Throughout this document, values are a machine-learned model's estimates of what the named functional would produce, not calculations or measurements. Some random noise has been added.

For the interface between Pt(001) and Si2N2O(110) (sinoite structure) containing 6.9e14 boron atoms per square centimetre (remark: not checked against measurements), ML-estimated r2SCAN meta-GGA gives the film-substrate work of separation (including relaxation, with the impurity remaining on the surface where it is more stable) as 2.0 J m⁻².
According to ML-estimated r2SCAN meta-GGA, the dopant segregation energy for hydrogen at an interstitial site in the interfacial region of Ni (fcc)/SiGe(110) (remark: an idealized interface) equals -1.0 eV.
Using ML-estimated r2SCAN meta-GGA, we find that the segregation energy (energy change on moving the dopant from inside the semiconductor to its most stable interface site) for one tungsten atom in an interstitial position in the interfacial region of PdGa5/Si(110) (remark: an idealized interface) is -2.2 eV.
The relaxed interfacial work of separation for a film of Al3Sc(111) on HfSi(210) (FeB structure) with 0.12 ML of fluorine at the interface (remark: not checked against measurements), according to ML-estimated r2SCAN meta-GGA, is 1.57 J m⁻².
Turning to the a-Al0.6Ti0.4O1.7/Si(001) heterointerface hosting carbon at a site normally held by Si (remark: an idealized interface; a learned potential made the glass), the ML-estimated r2SCAN meta-GGA segregation energy (best interface site versus semiconductor bulk, negative values favour pile-up) amounts to -1.3 eV.
Checked the ML-estimated HSE06 hybrid DFT binding energy (positive if they attract) (between neutral defects) for the (Ni_Si–Ru_i) defect complex in diamond cubic silicon (Fd-3m, no. 227) and got about 1.91 eV.
Density functional theory with ML-estimated r2SCAN meta-GGA puts the film-substrate work of separation (including relaxation, with the impurity remaining on the surface where it is more stable) for the interface between Cu(111) and Ru-terminated RuSi(111) (caesium chloride structure) containing titanium at an areal density of 2.0 nm^-2 (remark: not checked against measurements) at 2.6 J m⁻².
Based on ML-estimated HSE06 hybrid DFT, the complex binding energy (energy cost of separating the pair) for neutral pair from neutral constituents for the Feᵢ-V_Cu associate in Cu₂O (No. 224) is estimated at about 3.3 eV.
System: a vacancy on the In sublattice neighboring an interstitial Ru atom in bixbyite indium sesquioxide; functional: ML-estimated HSE06 hybrid DFT; binding energy (positive if they attract) (between neutral defects): 7.9 eV.
